ML estimates for materials that may not exist.

crystal; symmetry; system; theory; result
C2Si; P-62m; (11-21) surface; ML-RPBE; carbon adsorption energy calculated with the RPBE functional 2.63 eV
InCu₂Sr₂(061); Cmmm, No. 65; -; ML-RPBE; carbon adsorption energy calculated with the RPBE functional 3.26 eV
Cr₂IrCa(021); Cmcm, No. 63; -; ML-RPBE; DFT-RPBE CH₃ adsorption energy 0.35 eV
PdNbP(201); Pnma, No. 62; -; ML-DFT (r2SCAN); E_ad of H using r²SCAN -0.67 eV
La₂Sr₂O₅(110); Cmcm, No. 63; -; ML-RPBE; hydrogen adsorption energy calculated with the RPBE functional 0.44 eV
Rh₂PtTe₆(0001); P-31m, No. 162; -; ML-DFT (r2SCAN); E_ad of H using r²SCAN 0.25 eV
TiTa2B6; P6/mmm; (0001) surface; ML-DFT (r2SCAN); E_ad of H using r²SCAN -1.26 eV
Fe₆Zn₂Ti₃Sc(100); C2/m, No. 12; -; an ML model of the study of adsorption in HSE06+D4 (starting from r²SCAN's structures); HSE06+D4 adsorption energy of chlorine -2.65 eV
Ga₄AsP₃(110); I-42m, No. 121; -; an ML model of the study of adsorption in HSE06+D4 (starting from r²SCAN's structures); HSE06+D4 adsorption energy of oxygen 0.75 eV
Ta₅ScN₅(22-1); C2/m, No. 12; -; ML-RPBE; oxygen adsorption energy calculated with the RPBE functional -1.80 eV
Cu₂NiY₂(10-1); C2/m, No. 12; -; ML-RPBE; oxygen adsorption energy calculated with the RPBE functional -2.19 eV
Fe₇Ti₆(0001); R-3m, No. 166; -; ML-DFT (r2SCAN); r²SCAN adsorption energy of OH -2.28 eV
PbZnO2; R-3m; (10-14) surface; an ML model of the study of adsorption in HSE06 (starting from r²SCAN's structures); H₂O adsorption energy (HSE06) -0.41 eV
LaCl; P63/mmc; (10-10) surface; ML-BEEF-vdW, on RPBE's structures; OOH adsorption energy (BEEF-vdW) 2.01 eV
MgCd3S4; I-42m; (001) surface; ML-RPBE; hydrogen adsorption energy calculated with the RPBE functional 1.17 eV
RhIn(110); Pm-3m, No. 221; -; an ML model of the study of adsorption in HSE06+D4 (starting from r²SCAN's structures); ΔE_ads(CO) at the HSE06-D4 level -1.99 eV
NiRu(211); Pmma, No. 51; -; ML-RPBE; DFT-RPBE CO adsorption energy -1.69 eV
BaLaCuTe3; Pnma; (101) surface; an ML model of the study of adsorption in HSE06+D4 (starting from r²SCAN+rVV10's structures); HSE06+D4 adsorption energy of sulfur -0.58 eV
CoCaB₄(100); Pbam, No. 55; -; an ML model of the study of adsorption in HSE06+D4 (starting from r²SCAN's structures); ΔE_ads(CO) at the HSE06-D4 level -2.56 eV
InCo₆Ge(104); P4/mmm, No. 123; -; an ML model of the study of adsorption in HSE06 (starting from r²SCAN's structures); CO adsorption energy (HSE06) -1.82 eV
BeBi₄Te₇(0001); P-3m1, No. 164; -; an ML model of the study of adsorption in HSE06 (starting from r²SCAN+D4's structures); CO adsorption energy (HSE06) -0.16 eV
Sn₁₂Au₁₁ReMg₆Sc₆(100); Pm, No. 6; -; ML-RPBE; hydrogen adsorption energy calculated with the RPBE functional -0.09 eV
HgCu₂Se₃(0001); R3m, No. 160; -; an ML model of the study of adsorption in HSE06+D4 (starting from r²SCAN's structures); HSE06+D4 adsorption energy of sulfur 0.51 eV
Rh₃Ni₅(111); Cmmm, No. 65; -; ML-RPBE; oxygen adsorption energy calculated with the RPBE functional 0.23 eV